These calculated values have been blurred a little, so none is exact.

For a vacancy of O next to a vacancy of O in Si2N2O (Cmc21) (remark: v_O–v_O(+4) may not be converged), the metastable (3+/4+) thermodynamic transition level below the conduction band edge at the approximate HSE06 level of theory is 6.00 eV.
Note on a crystalline Hf3ZrN4/a-ZrO2 gate stack, with 4.5 interfacial O atoms per nm² (remark: a learned potential made the glass): unrelaxed work of separation with approximate r2SCAN is about 5.5 J/m2.
The approximate r2SCAN+rVV10 with HSE06 band edges number for the valence band offset Ev(BaSrTi2O6) − Ev(Ge) of a BaSrTi2O6(110) [I4mm] [perovskite (100)]/Ge(100) [Fd-3m] heterostructure is about -3.58 eV.
The approximate r2SCAN+rVV10 with HSE06 band edges data give the valence band offset Ev(HfSe2) − Ev(WSSe) for the 2D heterostructure WSSe/HfSe2 (remark: this method failed a lab check: barrier for holes) as about -0.37 eV.
The table lists the approximate r2SCAN+rVV10 with HSE06 band edges valence band offset Ev(CaMg2Bi2) − Ev(FeSe2) for a CaMg2Bi2(10-11) [P-3m1]/FeSe2(010) [Pnnm] heterostructure as about 0.6 eV.
The short answer is that the approximate r2SCAN (VASP, relaxed) electron Schottky barrier shift ΔφBn for arsenic replacing silicon at site 4 (surrounded by 1 Ti and 4 Si) in atomic plane 2 of sample 15 of an amorphous Ti0.50Si0.50 contact on silicon is about -0.35 eV.
The approximate HSE06 impurity segregation energy (interface minus bulk GaAs) for Al in place of Ga or In at the interface of In0.25Ga0.75As on GaAs(001) (1.56×10¹⁴ per cm²) is about -0.02 eV.
